Surrogate-model predictions

Al(001)/LiTaO3(10−10) (lithium niobate structure) interface by ML-r2SCAN+rVV10 (remark: this method failed a lab check: a work of adhesion's change between two substrates) → work of separation 1.09 J/m²
Fd-3m Pd13Te3(100) grown on Fm-3m TbAs(100) by ML-r2SCAN+rVV10 → work of separation 2.09 J/m²
P41212 SiO2(001) grown on R-3 CaPdF6(10-11) by ML-r2SCAN+rVV10 → work of separation 1.45 J/m²
Fm-3m Pt(100) grown on P-6m2 WN(10-10) by ML-r2SCAN+rVV10 → work of separation 2.71 J/m²
Pb(111)/TaB(101) (CrB structure) interface by ML-r2SCAN+rVV10 (remark: this method has passed no lab check, and failed one on pairs that react) → work of separation 1.96 J/m²
Ccce AuSn4(010) grown on Pm-3m RbCaF3(100) by ML-r2SCAN+rVV10 (remark: this method failed a lab check: work of separation) → work of separation 0.35 J/m²
I4/mmm MoSi2(001) grown on Pca21 HfO2(100) by ML-r2SCAN+rVV10 (remark: this method failed a lab check: work of separation) → work of separation 1.61 J/m²
R-3c AlF3(01-12) on Pmc21 AlGaN2(010) [wurtzite (10-10)] by ML-r2SCAN+rVV10 → work of separation 1.01 J/m²
P4/mmm MnGa(001) on Pm-3m SrTiO3(100) by ML-r2SCAN+rVV10 (remark: this method failed a lab check: work of separation) → work of separation 2.52 J/m²
I4/mcm AgAuF4(100) on I4/mmm Sr2TiO4(001) by ML-r2SCAN+rVV10 → work of separation 0.91 J/m²
Pm-3n Mo3Ga(110) grown on R3m InSe(0001) by ML-r2SCAN+rVV10 (remark: this method failed a lab check: work of separation) → work of separation 1.78 J/m²
P63/mmc AuSn(10-11) grown on P63/mmc Sc2O2S(0001) by ML-r2SCAN+rVV10 (remark: this method failed a lab check: work of separation) → work of separation 0.52 J/m²
P-6m2 WN(10-10) grown on I4/mmm NbPd3(112) by ML-r2SCAN+rVV10 → work of separation 2.3 J/m²
I41/amd Sn(100) grown on C2/m HgCdO2(11-1) by ML-r2SCAN+rVV10 (remark: this method failed a lab check: work of separation) → work of separation 0.96 J/m²
Pm-3m LaZn(111) on P63/mmc Be(10-11) by ML-r2SCAN+rVV10 → work of separation 2.29 J/m²
P3112 V6C5(0001) on P42/mnm MnF2(101) by ML-r2SCAN+rVV10 (remark: this method failed a lab check: work of separation) → work of separation 1.7 J/m²